Compound; Space group; Method; Plasma frequency [eV]
La2Bi; P4/nmm; ML-r2SCAN+rVV10; 2.86
GePd; I4_1/amd; ML-r2SCAN; 5.59
SrAg2Au; I4/mmm; ML-r2SCAN; 5.25
ordered ZrPdAgIn0.5Al0.5; P-4m2; ML-r2SCAN; 3.60
In6AuZn; P4/mmm; ML-r2SCAN; 8.19
La2MnBe7Pt2Au8; I4/mmm; ML-r2SCAN; 4.26
RhGeTe4; Pm; ML-r2SCAN+rVV10; 3.25
MoRu3; Pmm2; ML-r2SCAN; 6.71